Predictions of a model fitted to DFT for known or invented materials:

According to ML-r²SCAN, Ti10RuSb5 (space group I422) has a ρλ of 25.8 ×10⁻¹⁶ Ω m².
According to ML-r²SCAN, monoclinic La4HfMn8Fe6Rh (space group C2/m) has a ρλ of 33.9 ×10⁻¹⁶ Ω m².
According to ML-r²SCAN, Zr6InAl2 (space group Pm) has a ρλ of 21.7 ×10⁻¹⁶ Ω m².
According to ML-r²SCAN, rhombohedral intermetallic La3In3Ag8 (space group R-3m) has a ρλ of 21.7 ×10⁻¹⁶ Ω m².
At the ML-r²SCAN level, ZnNi5Au2 (space group R-3m) shows a ρλ of 9.5 ×10⁻¹⁶ Ω m².
At the ML-r²SCAN level, tetragonal intermetallic Sc6MnNi (space group P-4) shows a ρλ of 34.6 ×10⁻¹⁶ Ω m².
According to ML-r²SCAN, orthorhombic intermetallic Sc2Pt5Ga (space group Pbam) has a ρλ of 20.8 ×10⁻¹⁶ Ω m².
At the ML-r²SCAN level, cubic intermetallic Zn2CoNi (space group Pm-3m) shows a ρλ of 13.9 ×10⁻¹⁶ Ω m².
According to ML-r²SCAN, tetragonal intermetallic Sr5Li2Sn (space group I4/mcm) has a ρλ of 58.4 ×10⁻¹⁶ Ω m².
According to ML-r²SCAN, rhombohedral Sc6Ti9Ga3Au2C8N12 (space group R3m) has a ρλ of 40.7 ×10⁻¹⁶ Ω m².
According to ML-r²SCAN, monoclinic intermetallic Ti4W3 (space group Cm) has a ρλ of 12.7 ×10⁻¹⁶ Ω m².
At the ML-r²SCAN level, cubic intermetallic Zr6Ga9Mo3Pt (space group Pm-3m) shows a ρλ of 24.4 ×10⁻¹⁶ Ω m².